crystal & symmetry & method & result \\
\hline
CsClF2 & R-3m & ML-r2SCAN with spin–orbit coupling & spin-orbit-induced spin splitting in the conduction band 0.0 meV \\
CaO$_{10}$SrV$_{2}$Y$_{2}$ & P2$_{1}$2$_{1}$2$_{1}$, orthorhombic & ML-hybrid DFT (HSE06) & predicted smallest direct gap including spin–orbit coupling (SOC) 4.83 eV \\